Surrogate-model predictions

Formula & Theory & Remark & Work of separation per unit area [J m-2] \\
\hline
Zr (0001) (P6$_3$/mmc)/InP (111)B (F$\bar{4}$3m) interface & ML-estimated r2SCAN+rVV10 & this method failed a lab check: work of separation & 3.3 \\
CuAl$_2$ (101) (I4/mcm)/Au (111) (Fm$\bar{3}$m) interface & ML-estimated r2SCAN+rVV10 & - & 2.6 \\
I4/mcm Nb5Ge3(110) on P-6m2 WC(10-10) & ML-estimated r2SCAN+rVV10 & - & 4.51 \\
WSi$_2$ (101) (I4/mmm)/Ta$_2$C (10$\bar{1}$0) (P$\bar{3}$m1) interface & ML-estimated r2SCAN+rVV10 & - & 4.83 \\